tetragonal LuVIr2Sb2 (space group I-42d) (temperature: 300) was studied in ML-r²SCAN, where its mean κ_lat at 300 K with no phonon–isotope scattering (r2SCAN phonon BTE) equals 6 W/(m·K). Within ML-r2SCAN+rVV10 with HSE06 band edges, the tetragonal La2O2Te(101)/rhombohedral IrF3(0001) interface is found to have a valence band discontinuity ΔE_v (positive if higher in the film) of 1.0 eV. monoclinic Mg3Ba2Si4O14 (space group C2/c) was studied in ML-HSE06, where its predicted E_gap equals 5.8 eV. Within ML-r2SCAN+rVV10, the (120) facet of orthorhombic Sr2Y2O5 (space group Pnnm) is found to have an ionization potential (IP) of 4.2 eV. Within ML-HSE06, a vacant Cu site in monoclinic Cu3B3Te4Se2 (space group C2) (remark: further charges may be stable) is found to have a (0/−) charge transition level above the VBM of 0.0 eV. Within an ML model of the study of adsorption in HSE06 (starting from r2SCAN's structures), the (001) surface of Mg4Ta6Mo6Ag2C9 (space group C2/m) is found to have a DFT-HSE06 adsorption energy of atomic oxygen of -0.4 eV. Within ML-r2SCAN with HSE06 band edges, Se replacing P in tetragonal Ca4GeP4 (space group P4_2/nmc) (remark: further charges may be stable) is found to have a (0/−) charge transition level above the VBM of 0.8 eV. Sc2MgIn (space group Cmcm) was studied in ML-r²SCAN, where its unscreened plasma frequency equals 2.4 eV.